Estimated by a model fitted to DFT

* NbGa3 (101) grown on CaPdF6 (11-20): surrogate r²SCAN+rVV10 (remark: this method failed a lab check: work of separation) ideal work of separation 3.1 J m-2
* Ga2Te5 (100) grown on TlBiS2 (0001): surrogate r²SCAN+rVV10 ideal work of separation 0.2 J m-2
* TaO2 (100) grown on LiPb (10-11): surrogate r²SCAN+rVV10 ideal work of separation 1.2 J m-2
* Fd-3m C(100) on Pm-3m K3AuO(110): surrogate r²SCAN+rVV10 ideal work of separation 1.1 J m-2
* tetragonal YSi2 (103) grown on Ag3Sn (001): surrogate r²SCAN+rVV10 ideal work of separation 1.3 J m-2
* NiTiO3 (10-11) grown on ZnO (10-10): surrogate r²SCAN+rVV10 ideal work of separation 1.5 J m-2
* NbB (001) grown on cubic ZnS (110): surrogate r²SCAN+rVV10 (remark: this method failed a lab check: work of separation) ideal work of separation 1.7 J m-2
* Pm-3m KZnF3(100) on F-43m SiGe(110): surrogate r²SCAN+rVV10 ideal work of separation 0.9 J m-2
* tetragonal YSi2 (103) grown on LuPO4 (110): surrogate r²SCAN+rVV10 (remark: this method failed a lab check: work of separation) ideal work of separation 0.6 J m-2
* Ga (100) grown on MgPd (110): surrogate r²SCAN+rVV10 ideal work of separation 2 J m-2
* Fd-3m HfW2(110) on P-3m1 Ag2F(01-11): surrogate r²SCAN+rVV10 ideal work of separation 3 J m-2
* P63/mmc Co(10-10) on Cmc21 WP2(021): surrogate r²SCAN+rVV10 ideal work of separation 3.1 J m-2
* TiRu (100) grown on K2PdCl6 (100): surrogate r²SCAN+rVV10 (remark: this method failed a lab check: work of separation) ideal work of separation 1.2 J m-2
* tetragonal YSi2 (101) grown on MnPt (110): surrogate r²SCAN+rVV10 ideal work of separation 3.1 J m-2
* FePt (001) grown on trigonal La2O3 (0001): surrogate r²SCAN+rVV10 (remark: this method failed a lab check: work of separation) ideal work of separation 1.5 J m-2
* SrRuO3 (010) grown on Pd4Se (100): surrogate r²SCAN+rVV10 ideal work of separation 2.4 J m-2
* FeRh (110) grown on Nb2B3 (111): surrogate r²SCAN+rVV10 ideal work of separation 3.9 J m-2
* Rb2CaH4 (001) grown on Rb2O (100): surrogate r²SCAN+rVV10 ideal work of separation 0.3 J m-2
* Ba(110) on Nb-ended NbB2(0001) (aluminium diboride structure): surrogate r²SCAN+rVV10 (remark: this method has passed no lab check, and failed one on pairs that react) ideal work of separation 1.8 J m-2
* MoN (10-11) grown on Ta3S2 (010): surrogate r²SCAN+rVV10 ideal work of separation 1.6 J m-2
* PdTe (10-10) grown on BaHfN2 (001): surrogate r²SCAN+rVV10 (remark: this method failed a lab check: work of separation) ideal work of separation 0.9 J m-2
* Cmcm ZrSi(001) on P2/c GdTaO4(010): surrogate r²SCAN+rVV10 (remark: this method failed a lab check: work of separation) ideal work of separation 1.5 J m-2
* Immm RbO(011) on Fm-3m ZrO2(110): surrogate r²SCAN+rVV10 ideal work of separation 0.5 J m-2
* Pb2ZrTiO6 (110) [perovskite (100)] grown on BaH2 (100): surrogate r²SCAN+rVV10 ideal work of separation 1.7 J m-2
* Ru (10-11) grown on Be (10-10): surrogate r²SCAN+rVV10 ideal work of separation 5 J m-2
* Fm-3m Au(100) on P63/mmc Os(10-11): surrogate r²SCAN+rVV10 ideal work of separation 3.6 J m-2
* Li (110) grown on KErTe2 (10-14): surrogate r²SCAN+rVV10 (remark: this method failed a lab check: work of separation) ideal work of separation 0.9 J m-2
* Rb2HgO2 (001) grown on CoAl2O4 (100): surrogate r²SCAN+rVV10 ideal work of separation 1 J m-2
* MoB (001) grown on MnSb (10-11): surrogate r²SCAN+rVV10 ideal work of separation 2.6 J m-2
* P42/mnm TaO2(100) on Im-3m W(111): surrogate r²SCAN+rVV10 ideal work of separation 2.3 J m-2
* Ti6O (10-10) grown on CaCrO4 (110): surrogate r²SCAN+rVV10 (remark: this method failed a lab check: work of separation) ideal work of separation 3.3 J m-2
* I4/mmm TiGa3(101) on Immm K2PtS2(011): surrogate r²SCAN+rVV10 (remark: this method failed a lab check: work of separation) ideal work of separation 0.7 J m-2